Learned estimates of DFT results for known or invented materials (not calculations)

ML-r2SCAN shifted to the HSE06 gap run on La₂MnO₆Te (R-3, No. 148) finished: n (E ∥ c, λ = 589 nm) = 2.27